Surrogate-model predictions

Q: What does ML-predicted r2SCAN+rVV10 give for R3̄ Mo₃Te₄(101̄1) on top of Cmc2₁ Si₂N₂O(110) (remark: this method failed a lab check: work of separation)?
A: The interfacial work of separation is 1.1 J m⁻².

Q: What does ML-predicted r2SCAN+rVV10 give for Pnma GeS(100) on top of P6₃/mmc MoSe₂(0001)?
A: The interfacial work of separation is 0.4 J m⁻².